Estimates, from a fitted model

# ML-estimated fundamental gap [eV]; ML-estimated bulk modulus [GPa]; ML-estimated formation energy [eV/atom]
Bi$_{1.94}$Sb$_{0.06}$Te$_3$ | 0.17, 34.7, -0.16
Ca2VBrO4 | 3.32, 60, -2.92
Cu$_{0.96}$InSe$_{0.02}$Te$_{1.98}$ | 0.97, 42.0, -0.34
Cu$_{1.65}$Ni$_{0.35}$O | 2.34, 116, -0.69
PdHgSe$_2$ | 0.58, 43.5, -0.29
Eu$_{0.95}$Zn$_{1.94}$Cu$_{0.06}$P$_2$ | 1.25, 66, -0.86
Ti$_4$Bi$_2$H$_2$O$_{13}$ | 3.02, 95, -2.42
LaMg$_2$GaTe$_5$ | 1.16, 35.9, -1.06
In$_{0.7}$Ga$_{1.3}$MgS$_4$ | 3.21, 53, -1.11
EuCu$_2$Sn$_{0.02}$Ge$_{0.98}$Se$_4$ [Ama2, orthorhombic] | 1.82, 48.6, -0.84
CaTiP₀.₁N₁.₉ | 1.55, 119, -1.56
Zr$_{0.96}$Sc$_{0.04}$O$_{1.9615}$ | 5.42, 183, -3.81
Zn0.1Hg0.9S | 1.29, 54, -0.32
Cd$_{0.8}$Sr$_{0.2}$O | 2.54, 130, -1.69
La$_3$CdAlS$_7$ | 2.98, 59, -1.97
GeS$_{0.72}$O$_{0.28}$ | 1.77, 31.5, -0.58
K2Lu2Ti3O10 | 3.34, 139, -3.30
Ba$_2$Nd$_2$ZnCl$_2$O$_5$ | 4.61, 78, -3.12
Na6Te2H6IrO14 | 1.87, 43.9, -1.43
AgAs2FeO7 | 2.13, 80, -1.34
Li6CdSe4 | 3.03, 36.9, -1.29
Zn$_4$As$_2$Se$_3$S$_4$ | 2.08, 40.4, -0.60
KVBiSb₂O₈ | 2.55, 51, -1.84
K$_2$Sr$_{0.9}$Ba$_{0.1}$Ta$_2$O$_7$ | 3.79, 104, -3.01
Cu$_{10}$Bi$_4$Cd$_2$S$_{13}$ | 1.01, 53, -0.36
RuS$_{0.51}$Se$_{1.49}$ | 1.01, 161, -0.59
Co2Os2O7 | 0.41, 211, -1.21
In$_{0.15}$Ga$_{0.85}$Ta$_4$Se$_8$ | 0.12, 86, -0.87
Na$_3$GaN$_2$ [Ia$\bar{3}$, cubic] | 1.68, 61, -0.32
Ba0.85Sr0.15F2 | 10.23, 59, -4.18
ordered Ga$_{1.75}$In$_{0.25}$S$_3$ | 3.08, 43.6, -0.97
O8P2Pt0.8SrTi0.2 | 2.33, 69, -2.41